Ca8Au2In [C2/m] by ML-r2SCAN → plasma frequency ω_p 2.37 eV
MnZrF6 [R-3], Mn_Zr–Zr_Mn double antisite, charge: 0 by ML-r²SCAN+U → energy required to interchange two atoms on nearby lattice sites 1.96 eV